Surrogate-model predictions

[estimated r2SCAN+rVV10] Pm-3n Mo3Si(100) on Pm-3m PrCd(100): work of separation = 3.2 J/m²
[estimated r2SCAN+rVV10] HfIr3(100) on Ge(110) (remark: this method failed a lab check: work of separation): work of separation = 4.4 J/m²
[estimated r2SCAN+rVV10] ScB12(100) on Gd3NbO7(010) (remark: this method failed a lab check: work of separation): work of separation = 1.4 J/m²
[estimated r2SCAN+rVV10] MnPd(101) on ScPd3(100): work of separation = 3.2 J/m²
[estimated r2SCAN+rVV10] Ba(110) on GaN(11−20) (remark: this method failed its lab check): work of separation = 1.5 J/m²
[estimated r2SCAN+rVV10] Hf(0001) on ThTe(110): work of separation = 2.5 J/m²
[estimated r2SCAN+rVV10] Pnma Cs2S(100) on Fm-3m Na2Se(110): work of separation = 0.3 J/m²
[estimated r2SCAN+rVV10] Pm-3m TbMg(100) on Pnma MoO3(100) (remark: this method failed a lab check: work of separation): work of separation = 5.3 J/m²